Surrogate-model predictions

trigonal CuScS$_2$ (11$\bar{2}$0) on a cubic PbSe (100) substrate by ML-r2SCAN+rVV10 => work of separation 0.9 J/m²
Cmcm SrSn(010) on I4/mcm Mo5Si3(110) by ML-r2SCAN+rVV10 => work of separation 1.4 J/m²
P-6m2 NbN(10-10) on Fd-3m YNi2(110) by ML-r2SCAN+rVV10 => work of separation 3.3 J/m²
face-centered cubic Al (111) on a chalcopyrite CuBS$_2$ (101) substrate by ML-r2SCAN+rVV10 (remark: this method failed a lab check: work of separation) => work of separation 1.4 J/m²
B2 NdHg (100) on an α-SrTa$_2$O$_6$ (100) substrate by ML-r2SCAN+rVV10 (remark: this method failed a lab check: work of separation) => work of separation 1.7 J/m²
hexagonal NbSi$_2$ (0001) on a SiO$_2$ (101) [P4$_1$2$_1$2] substrate by ML-r2SCAN+rVV10 (remark: this method failed a lab check: work of separation) => work of separation 2.2 J/m²
Rh (001)/TiAl-ended Ti$_3$AlN (001) interface by ML-r2SCAN+rVV10 (remark: this method has passed no lab check, and failed one on pairs that react) => work of separation 5.1 J/m²
cubic LuMg (110) on a rhombohedral Sb$_2$Te$_2$Se (0001) substrate by ML-r2SCAN+rVV10 (remark: this method failed a lab check: work of separation) => work of separation 1.6 J/m²
cubic TaC (100) on an orthorhombic Si$_2$N$_2$O (110) substrate by ML-r2SCAN+rVV10 (remark: this method failed a lab check: work of separation) => work of separation 1.5 J/m²
hexagonal Re (0001) on a D03-ordered Fe$_3$Al (100) substrate by ML-r2SCAN+rVV10 => work of separation 4.8 J/m²
hexagonal TaSi$_2$ (10$\bar{1}$1) on a trigonal Ta$_2$C (10$\bar{1}$0) substrate by ML-r2SCAN+rVV10 => work of separation 5.2 J/m²
trigonal Sc$_2$C (01$\bar{1}$1) on a cubic LaMg (100) substrate by ML-r2SCAN+rVV10 => work of separation 1.5 J/m²
tetragonal InBi (001) on a MgCu2-type ZrW$_2$ (100) substrate by ML-r2SCAN+rVV10 => work of separation 2.8 J/m²
cubic TaIr$_3$ (111) on a trigonal HfS$_2$ (0001) substrate by ML-r2SCAN+rVV10 (remark: this method failed a lab check: work of separation) => work of separation 1.3 J/m²
Pnma TiSi(110) on Fm-3m Pt(111) by ML-r2SCAN+rVV10 => work of separation 4.3 J/m²
MAX-phase Ti$_2$GaN (0001) on a cubic AlP (110) substrate by ML-r2SCAN+rVV10 (remark: this method failed a lab check: work of separation) => work of separation 3.1 J/m²
cubic PdCu$_3$ (100) on a tetragonal Ta$_5$Si$_3$ (110) substrate by ML-r2SCAN+rVV10 => work of separation 4 J/m²
cubic ThO$_2$ (110) on an ilmenite-type CaSnO$_3$ (01$\bar{1}$2) substrate by ML-r2SCAN+rVV10 => work of separation 1.4 J/m²
pyrite-type PdSb$_2$ (111) on a tetragonal TiH$_2$ (101) substrate by ML-r2SCAN+rVV10 => work of separation 1.6 J/m²
Fe (110)/ScPO$_4$ (100) interface by ML-r2SCAN+rVV10 (remark: this method failed a lab check: a work of adhesion's change between two substrates) => work of separation 1 J/m²
P6/mmm LaCu2(10-11) on P63mc BeO(10-10) by ML-r2SCAN+rVV10 (remark: this method failed a lab check: work of separation) => work of separation 0.9 J/m²
fluorite-type PtIn$_2$ (111) on a hexagonal TaB$_2$ (0001) substrate by ML-r2SCAN+rVV10 => work of separation 2.8 J/m²
orthorhombic ScGe (010) on an orthorhombic PtGe$_2$ (010) substrate by ML-r2SCAN+rVV10 => work of separation 1.9 J/m²
P63/mcm Nb5N6(10-10) on R-3m Bi3Se4(0001) by ML-r2SCAN+rVV10 => work of separation 2.1 J/m²
Pm-3m MgPd(100) on P41212 TeO2(101) by ML-r2SCAN+rVV10 (remark: this method failed a lab check: work of separation) => work of separation 2.3 J/m²
Zn(0001) on KBr(110) (rock salt structure) by ML-r2SCAN+rVV10 (remark: this method failed a lab check: a work of adhesion's change between two substrates) => work of separation 0.3 J/m²
tetragonal Nb$_5$Si$_3$ (101) on a bct In (101) substrate by ML-r2SCAN+rVV10 => work of separation 2.5 J/m²
cubic Cu$_3$NbSe$_4$ (100) on a cubic Ge (100) substrate by ML-r2SCAN+rVV10 => work of separation 0.8 J/m²
hexagonal Tc (0001) on a rhombohedral La$_4$Ti$_3$O$_{12}$ (01$\bar{1}$2) substrate by ML-r2SCAN+rVV10 (remark: this method failed a lab check: work of separation) => work of separation 1.4 J/m²
rhombohedral PtTe (0001) on a cubic PdCu$_3$ (111) substrate by ML-r2SCAN+rVV10 => work of separation 1.6 J/m²
hexagonal YGa$_2$ (10$\bar{1}$1) on an orthorhombic Nb$_2$C (100) substrate by ML-r2SCAN+rVV10 => work of separation 2.8 J/m²
CoAl (110)/Sn-ended SrSnO$_3$ (010) interface by ML-r2SCAN+rVV10 (remark: this method failed a lab check: a work of adhesion's change between two substrates) => work of separation 2.1 J/m²